| Formula | Symmetry | Functional | Hydrostatic bulk modulus [GPa] |
|---|---|---|---|
| Sc3CoGa3P2 | P-62m | ML-DFT (r2SCAN) | 114 |
| Nb2Ge3Ga | P63/mmc | ML-DFT (r2SCAN) | 140 |
| CePdSn | Pnma | ML-DFT (r2SCAN) | 80 |
| ZrVSnWN6 | P-3 | ML-DFT (r2SCAN) | 152 |
| SrCoMnSi2 | I-4m2 | ML-DFT (r2SCAN) | 62 |
| Zr15Sc6Ge2B9 | I4/mcm | ML-DFT (r2SCAN) | 118 |
| La2IrGaC | P4/mmm | ML-DFT (r2SCAN) | 87 |
| Ba5In2Al3Sn | P-6m2 | ML-DFT (r2SCAN) | 31 |
| NiCuTi4 | P2/m | ML-DFT (r2SCAN) | 142 |
| V2Pt3 | P4/nmm | ML-DFT (r2SCAN) | 230 |
| Ti2Cu2GeSi | I4/mmm | ML-DFT (r2SCAN) | 151 |
| RbSr2F6 | Fd-3m | ML-r²SCAN+U | 51 |
| NiPt6Ag | P4/mmm | ML-DFT (r2SCAN) | 233 |
| CaScRu2 | Amm2 | ML-DFT (r2SCAN) | 78 |
| Mn3H22C26I4N14 | Pmm2 | ML-r²SCAN+rVV10 | 12 |
| Zr6Re6AlSi5 | P-62m | ML-DFT (r2SCAN) | 211 |